Learned estimates of DFT results

Ta4NbMoW8 in R-3m; ML-DFT (r2SCAN); CIE L*: 79.3
Zr2Ag3Zn in Cm; ML-DFT (r2SCAN); characteristic Debye temperature Θ: 260 K
hexagonal ScB$_3$C$_3$ in P$\bar{6}$2m; ML-DFT (r2SCAN); modulus of elasticity: 296 GPa
orthorhombic ThBN in Cmcm; ML-DFT (r2SCAN); imaginary part of the interband dielectric function at 1 eV: 10.0
monoclinic Nb$_{11}$Mo$_5$ in Pm; ML-DFT (r2SCAN); magnetic moment: 0.000 Bohr magnetons per atom
tetragonal Sr$_2$Ca$_2$SbAsO in I4mm; ML-r²SCAN+rVV10 and r²SCAN; largest longitudinal piezoelectric charge coefficient: 6.3 pC/N
Mg2VIr9 in P4/mmm; ML-DFT (r2SCAN); stiffness matrix element C$_{13}$: 209 GPa
rhombohedral KYMg$_{17}$ in R3m; ML-DFT (r2SCAN); A^U: 0.086
CuCoVO6 in P21; ML-r²SCANh, of the electrons alone, at long wavelengths; refractive index n: 3.36
Ag2SnTe2S in Cmc21, As on Te's site; ML-DD-RSH-CAM (remark: further charges may be stable); E$_{CBM}$ - E(0/-1): 0.44 eV
orthorhombic YRh$_2$Zn$_3$ in Cmcm; ML-DFT (r2SCAN); real dielectric function ε$_1$(633 nm): -5.7
cubic BaGe$_6$ in Im$\bar{3}$m; ML-DFT (r2SCAN); real dielectric function ε$_1$(633 nm): 12.6